Surrogate-model predictions

Crystal & Symmetry & Case & Method & Result \\
\hline
3C-SiC & F-43m & extra, interstitial carbon atom paired with a copper interstitial & surrogate HSE06 & binding energy with the Fermi level at mid-gap 0.82 eV \\
monoclinic HfO2 & - & C_O-Na_Hf pair & estimated HSE06 & association energy for C_O(-2) + Na_Hf(-3) → C_O–Na_Hf(-5) -2.05 eV \\
α-Al2O3 & R-3c & niobium in place of one aluminum atom next to a F_i interstitial & estimated HSE06 & charge-neutral pair binding energy 4.24 eV \\